Surrogate-model predictions

film of Ni3P (110) [I-4] on HoTl (110) [Pm-3m]
functional: ML-r²SCAN+rVV10
work of separation: 2.7 J/m²

Cmcm TlI(010) on P21/m TiS3(001)
functional: ML-r²SCAN+rVV10
work of separation: 0.3 J/m²

film of ScSb (100) [Fm-3m] on Co (0001) [P63/mmc]
functional: ML-r²SCAN+rVV10
work of separation: 2.4 J/m²

P31c Si3N4(10-10) on P-43m Cu3NbS4(110)
functional: ML-r²SCAN+rVV10
work of separation: 1.7 J/m²